| Formula | Space group | Case | Functional | Remark | Result |
|---|---|---|---|---|---|
| lithium tellurite (Li<sub>2</sub>TeO<sub>3</sub>) | C2/c | - | ML-r²SCAN+rVV10 | without LO-TO splitting | highest-frequency Γ mode without LO–TO splitting 830 cm^-1 |
| Fm-3m TaC(100) on P42/mnm MgF2(101) | - | - | ML-r²SCAN+rVV10 | this method failed a lab check | work of separation 0.76 J m⁻² |
| IrInGe | Pnma | (100) surface | ML-r2SCAN meta-GGA | - | work function Φ 4.35 eV |
| Pd<sub>2</sub>AlAu<sub>4</sub> | C2/m | - | ML-r2SCAN meta-GGA | - | ħω_p 6.25 eV |
| CaTa<sub>2</sub>F<sub>12</sub> | R-3 | - | ML-r2SCAN meta-GGA | - | total (electronic + ionic) dielectric constant 5.07 |
| C<sub>9</sub>H<sub>13</sub>NOS<sub>2</sub> | P1 | - | ML-HSE06 hybrid DFT | - | estimated bandgap 3.95 eV |
| Ni4B3 on InAs(001) | - | - | ML-r²SCAN with HSE06 band edges | this method failed a lab check | electron Schottky barrier -0.36 eV |
| SrGeTeO<sub>6</sub> | P312 | Al<sub>Ge</sub>, in the growth that favours it most | ML-r²SCAN with HSE06 band edges | further charges may be stable | E<sub>form</sub> (E<sub>F</sub> at midgap) 0.50 eV |
| tetragonal RuO<sub>2</sub>(100)/tetragonal CdSiAs<sub>2</sub>(110) interface | - | - | ML-r²SCAN+rVV10 | this method failed a lab check | work of separation 1.74 J m⁻² |
| Ca3Ni4Sn2 | C2/m | Sn migration by the vacancy mechanism, path: the easiest | ML-r²SCAN on a learned potential's paths | - | migration barrier 1.42 eV |
| Hf<sub>3</sub>Ni<sub>4</sub>Ge<sub>2</sub>Si<sub>2</sub> | Immm | - | ML-r2SCAN meta-GGA | - | ħω_p 1.71 eV |
| LaYIr2Se6 | Cc | - | ML-r²SCAN+rVV10 | - | estimated bandgap 0.91 eV |
| Na<sub>2</sub>CdTiSe<sub>4</sub> | Pc | (010) surface plane | ML-r²SCAN+rVV10 | - | ionisation energy 5.67 eV |
| V<sub>4</sub>Ag<sub>9</sub>Sn<sub>2</sub> | P6<sub>2</sub>22 | - | ML-r²SCAN+rVV10 | - | modulus of rigidity 38.5 GPa |
| Ca<sub>3</sub>PuTi<sub>2</sub>O<sub>9</sub> | P-3m1 | - | ML-HSE06 hybrid DFT | - | estimated bandgap 2.83 eV |
| HfZrAgAu | P4mm | (001) surface plane | ML-r2SCAN meta-GGA | - | specific surface energy 1.50 J m⁻² |
| a-Ga<sub>18</sub>Si<sub>7</sub>Sb<sub>12</sub>Te<sub>63</sub> (at.%) | - | - | an ML model of a learned potential | - | mass density ρ<sub>m</sub> 5.25 g/cm³ |
| Ca<sub>2</sub>Cu<sub>4</sub>Si<sub>3</sub>P | P4mm | paired Si-on-Ca and Ca-on-Si antisites, charge: 0 | ML-r²SCAN+rVV10 | - | formation energy of a pair of neighbouring anti-site defects 4.05 eV |
| Al0.5625Ga0.4375As/Si0.9375Ge0.0625 on Si0.5Ge0.5(001) | - | - | ML-HSE06 with spin–orbit coupling | this method failed a lab check | CBM of Si<sub>0.9375</sub>Ge<sub>0.0625</sub> relative to Al<sub>0.5625</sub>Ga<sub>0.4375</sub>As -0.64 eV |
| Li<sub>3</sub>GdAs<sub>2</sub> | Pmc2<sub>1</sub> | - | ML-r2SCAN meta-GGA | - | total (electronic + ionic) dielectric constant 21.3 |
| InGaAs (In fraction 0.5625)/CdMgSe (Cd fraction 0.625) heterostructure, strained to In<sub>0.3125</sub>Al<sub>0.6875</sub>P (001) | - | - | ML-HSE06 with spin–orbit coupling | this method failed a lab check | CBM of Cd<sub>0.625</sub>Mg<sub>0.375</sub>Se relative to In<sub>0.5625</sub>Ga<sub>0.4375</sub>As 0.15 eV |
| YHo3Bi4Te3S9 | P-1 | Mg on Y's site, in the growth that favours it most | ML-r²SCAN+rVV10 with HSE06 band edges | further charges may be stable | E<sub>form</sub> (E<sub>F</sub> at midgap) 0.22 eV |
| Sr2TaN3 | C2/c | (010) surface | ML-r2SCAN meta-GGA | - | ionisation energy 2.48 eV |
| SrSi2 | Pnma | Sr and Si on each other's sites, charge: 0 | ML-r2SCAN meta-GGA | - | formation energy of a pair of neighbouring anti-site defects 3.57 eV |